These calculated values have been blurred a little, so none is exact

According to approximate HSE06, Al on Hf's site next to N on O's site in monoclinic HfO2 has an energy gain upon Al_Hf(-1) + N_O(+4) → Al_Hf–N_O(+3) of 3.25 eV.